Rough figures, taken from calculations and perturbed at random.

Density functional theory with approximate r²SCAN puts the free energy of grain boundary segregation for copper containing dissolved aluminum at 850 kelvin at about -0.2 eV.
Approximate r²SCAN predicts the free energy of grain boundary segregation for Li in Ta at 650 K to be -0.94 eV.
With approximate r²SCAN, the free energy of grain boundary segregation for Te in Pt at 450 K is -0.99 eV.
In the case of silver containing dissolved osmium at 450 kelvin, the free energy of grain boundary segregation from approximate r²SCAN is about -0.02 eV.
In approximate r²SCAN, the free energy of grain boundary segregation associated with molybdenum containing dissolved palladium at 900 kelvin is about -1.0 eV.
Evaluating the free energy of grain boundary segregation for aluminum containing dissolved boron at 600 kelvin with approximate r²SCAN gives -0.69 eV.
Based on approximate r²SCAN, the free energy of grain boundary segregation for gold containing dissolved bromine at 600 kelvin is estimated at about -0.60 eV.
